C2N4Zr (Fddd, orthorhombic) was studied in ML-r2SCAN+rVV10, where its B_0 equals 166 GPa.
Within ML-hybrid DFT (HSE06), F at the Te position (FTe) in Ba2GaTe5Ti (Cmc21, orthorhombic) (remark: further charges may be stable) is found to have an E(+1/0) - E_VBM of 1.0 eV.
Within ML-DFT (PBEsol), Sc3PdAl3Ge2 (P-62m) is found to have a G of 65 GPa.
Within ML-hybrid DFT (HSE06), GaLaO6W (P2/c, monoclinic) is found to have an estimated band-gap energy of 4.5 eV.
Ca0.5Pb0.5Sn0.75Ti0.25O3/KTa0.75Nb0.25O3 on KTaO3(001) was studied in an ML model of a dielectric-dependent hybrid + spin-orbit coupling (remark: this method failed a lab check), where its VBO (Ca0.5Pb0.5Sn0.75Ti0.25O3 relative to KTa0.75Nb0.25O3) equals 0.9 eV.
Within ML-r2SCAN+rVV10, bilayer Ta2Ge2S (remark: this method failed a lab check) is found to have a reversible work of separation per unit interface area of 0.43 J/m².
hexagonal LiO(10-12)/tetragonal SnO2(110) was studied in ML-r2SCAN+rVV10 with HSE06 band edges, where its VBO (LiO relative to SnO2) equals 1.1 eV.
Within an ML model of a learned potential, non-crystalline (SiO2)0.98(Sc2O3)0.02 is found to have a density of 2.2 g cm⁻³.